Q: What does ML-r²SCAN give for SrMg4Al6 (space group P-6m2)?
A: The predicted energy band gap is 0.00 eV.

Task: estimate the ML-r²SCAN result for SrSc2F8 (space group I-42m).
Answer: predicted energy band gap 7.12 eV

Task: estimate the ML-r2SCAN+rVV10 result for tetragonal BiSn₄Te₂Cl (space group I4/mmm, No. 139).
Answer: predicted energy band gap 0.00 eV

Task: estimate the ML-r²SCAN result for orthorhombic Ga₃BiO₆ (space group Cmc2₁, No. 36).
Answer: predicted energy band gap 3.46 eV

Task: estimate the ML-r²SCAN result for cubic Rh₄ThSr (space group F4̄3m, No. 216).
Answer: predicted energy band gap 0.00 eV

Task: estimate the ML-r²SCAN result for Ti2Cr2GaC3 (space group P-31m).
Answer: predicted energy band gap 0.00 eV

Q: What does ML-r²SCAN give for orthorhombic La₆HfV₂Si₂Pd₈ (space group Amm2, No. 38)?
A: The predicted energy band gap is 0.00 eV.

Q: What does ML-r²SCAN give for monoclinic Au₂PtF₈ (space group P2₁/c, No. 14)?
A: The predicted energy band gap is 1.05 eV.

Q: What does ML-r2SCAN+rVV10 give for tetragonal ScSiPO₆ (space group P4₂nm, No. 102)?
A: The predicted energy band gap is 3.86 eV.

Q: What does ML-r²SCAN give for trigonal AlZn₂Au₃ (space group P3̄m1, No. 164)?
A: The predicted energy band gap is 0.00 eV.

Q: What does ML-r²SCAN give for orthorhombic ZnAu₃La (space group Pnma, No. 62)?
A: The predicted energy band gap is 0.00 eV.

Q: What does ML-r2SCAN+rVV10 give for trigonal Ti₂LiTe₄ (space group P3̄m1, No. 164)?
A: The predicted energy band gap is 0.00 eV.

Q: What does ML-r²SCAN give for LiRhO2 (space group R-3m)?
A: The predicted energy band gap is 1.87 eV.

Task: estimate the ML-r2SCAN+rVV10 result for triclinic Na₂CsGe₃Cl₉ (space group P1, No. 1).
Answer: predicted energy band gap 3.05 eV

Q: What does ML-r²SCAN give for rhombohedral Al₁₂Pt₆Ba (space group R3̄m, No. 166)?
A: The predicted energy band gap is 0.00 eV.

Task: estimate the ML-r2SCAN+U+rVV10 result for FeBr2Cl2 (space group Cmmm).
Answer: predicted energy band gap 0.00 eV